According to ML-HSE06, orthorhombic Zn₃Cs₂F₈ [Cmmm] has a refractive index n of 1.518.